A machine-learned model estimated all of the following values to approximate the stated functional; they are not calculations or measurements. Some random noise has been added.

For the Na interstitial at the plane of contact between NiGa and Si(100) (remark: an idealized interface), the interface segregation energy (referenced to the dopant inside the semiconductor, negative if the best interface site attracts it) expected from estimated DFT-r2SCAN is -1.94 eV.
Within estimated DFT-r2SCAN, the segregation energy per dopant atom for a single Nb interstitial at the interface between Ca and Si(111) (remark: an idealized interface) comes to -1.34 eV.
With exchange and correlation described by estimated DFT-r2SCAN, the dopant segregation energy for Mn at an interstitial site at the interface of TiB on Si(110) (remark: an idealized interface) is -2.22 eV.
Note that the estimated DFT-r2SCAN energy of segregation (dopant at the optimal interface site minus dopant in the semiconductor) for the Zn interstitial at the interface of Cd on SiGe(110) (remark: an idealized interface) is -1.54 eV.
With the estimated DFT-r2SCAN functional, the segregation energy (negative when the best interface site is more stable than a site inside the semiconductor) for one Li atom in an interstitial position placed at the Ca-on-Si(111) interface (remark: an idealized interface) works out to 0.1 eV.
In this work, the segregation energy per atom (most stable interface position minus a position inside the semiconductor) for the Mn interstitial at the interface between BaSi6 and Si(100) (remark: an idealized interface) at the estimated DFT-r2SCAN level is -1.0 eV.
